{"formula": "monoclinic Nd₄N₂S₃", "sg": "C2/m", "case": "at 300 kelvin", "xc": "ML-DFT-r2SCAN", "four-phonon scattering as a percentage of all scattering of heat-carrying phonons": 6.6}
{"formula": "orthorhombic Bi₂Ni₂S₅", "sg": "Cmc2₁", "case": "at 300 kelvin", "xc": "ML-r²SCAN+rVV10", "four-phonon scattering as a percentage of all scattering of heat-carrying phonons": 10.5}